Estimates, from a fitted model

For each compound: ML-estimated band gap [electron volts]; ML-estimated volume per atom [Å³ per atom]
Tl$_{0.95}$K$_{0.05}$FeO$_{3}$: 1.69 11.46
Ba(GaO$_{2}$)$_{2}$: 4.99 15.55
Mn(BrO3)2: 2.60 15.12
Mg$_{2}$Ni$_{3}$Br$_{6}$O$_{20}$: 3.88 13.78
Pb0.44Cd0.56O: 2.21 15.94
BaV2.94P0.06O8: 1.61 13.40
Ba$_{2}$CoLa$_{2}$O$_{6}$: 2.38 16.30
Cd0.6Hg0.4Br2: 3.60 30.5
Li6Sn4S11: 2.68 21.2
ErO4N: 4.55 11.81
Ca$_{5}$(Ga$_{2}$Se$_{5}$)$_{2}$: 2.30 25.7
PbCoSeO [Cmcm]: 0.98 19.04
ZrNCl$_{0.95}$Br$_{0.05}$: 2.79 17.71
Al$_{0.97}$In$_{0.03}$Ag$_{1.75}$Bi$_{5.75}$Se$_{11}$: 0.72 26.9
Na$_{3}$GeSe$_{3}$ [C2/m]: 2.57 25.4
Ga$_{1.98}$Cu$_{0.02}$O$_{3}$: 4.81 10.42
Cu$_{2}$P$_{3}$Cl: 1.61 18.48
LiGdS$_{2}$: 3.37 20.9
Mn$_{0.09}$TePb$_{0.91}$: 0.40 32.5
MgMn2As2: 1.32 19.94
Y$_{0.97}$Gd$_{0.03}$ScO$_{3}$: 5.99 12.33
YZn$_{0.96}$Ni$_{0.04}$AsO: 1.69 17.18
K$_{2}$PdBr$_{3.12}$Cl$_{0.88}$: 1.69 32.6
Ba$_{2}$NiO$_{10}$: 1.85 14.33
LiZn0.8Mg0.2N: 2.29 9.86
YNbSe$_{4}$: 1.02 24.5
S$_{0.94}$W$_{0.06}$Te$_{2}$: 0.95 29.6
NiF1.3H0.7: 2.96 9.38
RbSn$_{4}$In$_{5}$Te$_{12}$: 0.75 33.8
Cu$_{0.472}$Ag$_{0.118}$Ga$_{0.575}$Ge$_{0.42}$S$_{2}$ [I$\bar{4}$2d]: 2.46 20.2
NaTiCu$_{3}$Se$_{4}$: 1.79 21.9
NiPH$_{6}$CB$_{0.8}$N$_{0.2}$O$_{5}$: 4.13 8.95